Estimates, from a fitted model

compound | ML-estimated shear modulus G [GPa]
BaCo0.92Mg0.08V2O7: 33
GdFe3Ge3: 63
Ru2Se3: 60
ZrCoRe: 76
BrN: 4.3
Ti2AlB0.34N0.66: 120
BaDy2Al2O7 [I4/mmm]: 100
K6ZrPt3O8: 32
As0.055B1.045Rh: 110
Mg3As0.995Bi0.985Zr0.01Si0.01: 20
MnAlAg2: 34
Fe2.1Ge0.9O4: 57
Yb5Sn2 [C2/c]: 24
Yb6Co23: 47
TiIrGe: 80
BeAl1.6Co0.4O4: 140